Machine-learning estimates for possibly hypothetical materials.

We ran ML-r2SCAN with hybrid band edges on an amorphous Sr2Ga2O5 gate dielectric on GaN (remark: a learned potential made the glass; this method failed a lab check) and found that its electron barrier is 1.12 eV.
We ran ML-DFT (r2SCAN) on H26C25N6O13 (P-1) (remark: without LO-TO splitting) and found that its highest zone-center phonon frequency is 3539 cm-1.
When the interface of β-Al0.25In0.5Ga1.25O3 with β-Ga1.25Al0.75O3 on β-Ga2O3(−201) is calculated with an ML model of a dielectric-dependent hybrid+SOC (remark: this method failed a lab check), the electron barrier from the first layer into the second is 0.63 eV.
When ZrGa on In2AsP(001) is calculated with ML-r2SCAN with HSE06 band edges (remark: this method failed a lab check), the electron barrier is -0.09 eV.